Estimated by a model fitted to DFT

monoclinic ZrO2 (P21/c), Y on Zr's site next to a vacancy of Zr / ML-estimated hybrid DFT (HSE06) (remark: shallow levels aren't counted) / transition level above valence band (-3/-5): 2.29 eV
HfO2 (Pca21), N migration by the vacancy mechanism, polar orthorhombic, on O's site, paired with a vacancy of O, charge -1 / ML-DFT (r2SCAN) / migration barrier: 2.75 eV
3C-carborundum, Ta interstitial migration, charge state +2 / ML-predicted DFT (r2SCAN) / migration barrier: 1.98 eV
diamond cubic elemental silicon (Fd3̄m, #227), P–Ag complex (P_Si–Ag_Si) / estimated hybrid DFT (HSE06) (remark: shallow levels aren't counted) / transition level above valence band (0/-1): 0.85 eV
InGaZnO4 (P2/m), vacancy of In next to interstitial Na, an ordered alloy / ML-estimated hybrid DFT (HSE06) (remark: shallow levels aren't counted) / transition level below conduction band (+1/-1): 2.13 eV
WSe2 (P63/mmc), As migration by the interstitial mechanism, bulk 2H, charge +1 / ML-predicted DFT (r2SCAN) / migration barrier: 1.04 eV
diamond-cubic germanium (Fd3̄m, #227), C–B complex (Cᵢ–B_Ge) / ML-estimated hybrid DFT (HSE06) (remark: shallow levels aren't counted) / transition level above valence band (0/-1): 0.52 eV
w-aluminium nitride, In–Ge complex (In_Al–Ge_Al) / estimated hybrid DFT (HSE06) (remark: shallow levels aren't counted) / transition level above valence band (+1/-1): 4.68 eV
wurtzite gallium mononitride, Ni interstitial migration, charge state +3 / estimated DFT (r2SCAN) / migration barrier: 1.36 eV
HfZrO₄ (hafnium zirconate) (Pc, #7), F–Ba complex (F_O–Ba_Zr), ordered alloy / ML-hybrid DFT (HSE06) (remark: shallow levels aren't counted) / transition level above valence band (-1/-3): 5.32 eV
cubic diamond (carbon), Sn–Ag complex (Sn_C–Ag_C) / ML-hybrid DFT (HSE06) (remark: shallow levels aren't counted) / transition level above valence band (-1/-2): 5.04 eV
quartz (silicon(IV) oxide) (P3₂21, #154), Nb–Al complex (Nb_Si–Al_Si) / surrogate hybrid DFT (HSE06) / binding energy (positive if they attract) (between neutral defects): 4.39 eV